Read every value below as a machine-learned estimate of what the stated method would give, not as a calculation or measurement. Some random noise has been added.

As for the W(110)/X1 oxyorthosilicate-type La2SiO5(-101) stack with sulfur at an areal density of 9.0 nm^-2 between the layers (remark: this method failed a lab check: a work of adhesion's change between two substrates), the work of separation with estimated r2SCAN+rVV10 comes out at 0.7 J m⁻².
Modelling rock salt-type LiF(110) covered first with 3.0e14 atoms/cm² of boron and then with Nb(110) (remark: this method failed a lab check: a work of adhesion's change between two substrates) with estimated r2SCAN+rVV10, one finds that the relaxed film-substrate work of separation is 0.8 J m⁻².
Density functional theory with estimated r2SCAN puts the work of separation for fluorite-type SrF2(111) coated with Sb(0001), with 6.2 atoms of sulfur per square nanometre at the boundary (remark: not checked against measurements) at about 0.02 J m⁻².
The short answer is that the estimated r2SCAN+rVV10 relaxed separation energy per unit area for the Re(0001)/Si3N4(0001) (β-silicon nitride type) interface with 1.0e15 atoms/cm² of boron (remark: this method failed its lab check) is 3.3 J m⁻².
Modelling matlockite-type LaOCl(001) covered first with 0.92 ML of oxygen and then with Mo(110) (remark: not checked against measurements) with estimated r2SCAN, one finds that the work of adhesion (energy per area to part the interface into relaxed surfaces, leaving the impurity where the energy is lower) is 0.3 J m⁻².
Estimated r2SCAN relaxed separation work (lower of the values for leaving the impurity on the film or on the substrate) for an overlayer of Be(0001) on B-terminated aluminium diboride-type NbB2(0001) with 3.4e14 fluorine atoms per square centimetre at the buried interface (remark: not checked against measurements): 0.9 J m⁻².
